Formula; Space group; System; Theory; Result
In₂Ge₁₇; R3̄m; -; ML-DFT-r2SCAN; unscreened Drude plasma frequency ħω_p 2.12 eV
Re₄Ca₃Ge₄; I4̄3m; -; ML-DFT-r2SCAN; absolute value of the spin polarization at EF 11.9 %
Fe₂Pa; Fd3̄m; -; ML-DFT-r2SCAN; longitudinal elastic wave velocity (vl) 3.85 km s⁻¹
In₂Y₂La; Cmcm; -; ML-DFT-r2SCAN; interband ε2 at 0.5 eV 42.4
HfCrCa₂O₆; P2₁/c; -; ML-DFT-r2SCAN; F_vib(1000 K) -217 meV atom⁻¹
Ag₃SeF; R3; -; ML-DFT-r2SCAN; Fröhlich α (electrons) 0.94
AgIr₂MgSc₄; R3̄m; -; ML-DFT-r2SCAN; lowest plasmon energy 12.9 eV
Sn₂HgCu₂O₄; P6̄m2; -; ML-r2SCAN+rVV10; spin polarization of the density of states at the Fermi level -8 %
Mg₄CuS₃; C2; -; ML-r2SCAN+rVV10; magnetic energy difference ΔE = E_other − EFM (lowest-energy other order) -2 meV per magnetic atom
Ni5Sn12Ge8Ru10; P4/mmm; -; ML-DFT-r2SCAN; D_calc 9.3 g cm⁻³
Ti2Cd2Ga2SnO10; P-1; at 300 K; ML-DFT-r2SCAN; percentage contribution of four-phonon processes to the scattering of heat-carrying phonons 12.7
La₄In₁₉Si₃Pd₈; C2/m; -; ML-DFT-r2SCAN; interband ε2 at 0.75 eV 51
CaOSi; P2₁3; -; ML-DFT-r2SCAN; E_coh 5.18 eV atom⁻¹
CoZrF₆ (cobalt zirconium hexafluoride); I4/mmm; -; ML-DFT-HSE06; optical polarizability 8.1 Å³ per formula unit
SnKNaTe₂; Pnma; -; ML-r2SCAN+rVV10; mean atomic volume 34.7 Å³/atom
SrYNiTe3; Cmcm; -; ML-DFT-r2SCAN; C13 24 GPa